Calculated results with some random noise added

Compound	Space group	Case	Theory	Remark	Result
bixbyite In2O3	Ia-3	Ga on In's site next to interstitial O	approximate DFT-HSE06	-	(+2/+1) thermodynamic transition level above the valence band edge 0.91 eV
2H-WSe2	P63/mmc	N on Se's site next to P on Se's site	approximate DFT-HSE06	-	(0/−1) thermodynamic transition level above the valence band edge 0.85 eV
ferroelectric orthorhombic hafnium dioxide	-	pair made of an aluminum atom occupying a hafnium lattice site and a lanthanum atom occupying a hafnium lattice site	approximate DFT-HSE06	the host may rearrange around Al_Hf–La_Hf(0)	(0/−2) thermodynamic transition level above the valence band edge 1.45 eV
beta-trisilicon tetranitride	-	pair made of a germanium atom occupying a silicon lattice site and a silicon vacancy defect	approximate DFT-HSE06	Ge_Si–v_Si can rearrange into a lower defect	(−1/−2) thermodynamic transition level above the valence band edge 1.67 eV